These calculated values have been blurred a little, so none is exact

approximate HSE06 run on C in Fd-3m, P on C's site next to P on C's site (remark: P_C–P_C(0) has rearranged away from the named sites; the host may rearrange around P_C–P_C(0)) finished: Eb (neutral defects, positive = bound) = 1.36 eV
approximate HSE06 run on alpha-quartz silica in P3221, fluorine–fluorine defect pair (F_i–F_i) (remark: the host may rearrange around F_i–F_i(0); F_i can rearrange into a lower defect) finished: Eb ((F_i–F_i)^{0} from F_i^{0} + F_i^{0}, positive = bound) = 2.31 eV